Machine-learning estimates, not calculations

{"compound": "orthorhombic Ti₆Ge₅(110) covered by C15 NdPt₂(111)", "method": "surrogate r²SCAN+rVV10", "work of separation W_sep [J/m2]": 3.3}
{"compound": "TiN(001) on TaN-ended TaN(10−11) (tungsten carbide structure)", "method": "surrogate r²SCAN+rVV10", "remark": "this method has passed no lab check, and failed one on pairs that react", "work of separation W_sep [J/m2]": 2.2}
{"compound": "trigonal MgAl₂C₂(0001) covered by tetragonal HfSiS(001)", "method": "surrogate r²SCAN+rVV10", "remark": "this method failed a lab check: work of separation", "work of separation W_sep [J/m2]": 0.6}
{"compound": "tetragonal ZrAl₃(001) covered by tetragonal Cr₅B₃(101)", "method": "surrogate r²SCAN+rVV10", "work of separation W_sep [J/m2]": 4.3}